{"formula": "CdZn7Te8 (100)", "sg": "No. 26", "case": "from the bulk band edges", "xc": "ML-hybrid DFT (HSE06)", "VBM depth below vacuum [eV]": 5.58}